{"compound": "Ca3Al2ZrO8", "space_group": "P21", "method": "ML-r2SCAN + spin-orbit coupling", "spin-splitting energy ΔE (VB) [meV]": 0.1}
{"compound": "NaPmW2O8", "space_group": "I-4", "method": "ML-r2SCAN + spin-orbit coupling", "spin-splitting energy ΔE (VB) [meV]": 0.4}
{"compound": "CdIn₂S₃Se", "space_group": "P2/m", "method": "ML-r2SCAN + spin-orbit coupling", "spin-splitting energy ΔE (VB) [meV]": 0.0}
{"compound": "O₂SeTe", "space_group": "P4̄m2", "method": "ML-r2SCAN + spin-orbit coupling", "spin-splitting energy ΔE (VB) [meV]": 6.5}
{"compound": "Tl3SrHg2F9", "space_group": "P-3m1", "method": "ML-r2SCAN + spin-orbit coupling", "spin-splitting energy ΔE (VB) [meV]": 0.0}
{"compound": "F₂FrHO₆Se₂", "space_group": "C2/c", "method": "ML-r2SCAN + spin-orbit coupling", "spin-splitting energy ΔE (VB) [meV]": 0.0}
{"compound": "BrFGe", "space_group": "P2₁/m", "method": "ML-r2SCAN + spin-orbit coupling", "spin-splitting energy ΔE (VB) [meV]": 0.0}
{"compound": "OSeSr₂", "space_group": "P4/nmm", "method": "ML-r2SCAN + spin-orbit coupling", "spin-splitting energy ΔE (VB) [meV]": 0.0}
{"compound": "HgMgTe₂", "space_group": "I4̄2d", "method": "ML-r2SCAN + spin-orbit coupling", "spin-splitting energy ΔE (VB) [meV]": 0.1}
{"compound": "AgBr₅Rb₄", "space_group": "Immm", "method": "ML-r2SCAN + spin-orbit coupling", "spin-splitting energy ΔE (VB) [meV]": 0.0}
{"compound": "BeNb2BiO8", "space_group": "C222", "method": "ML-r2SCAN + spin-orbit coupling", "spin-splitting energy ΔE (VB) [meV]": 1.6}
{"compound": "Na2AcBiSe4", "space_group": "P2/m", "method": "ML-r2SCAN + spin-orbit coupling", "spin-splitting energy ΔE (VB) [meV]": 0.0}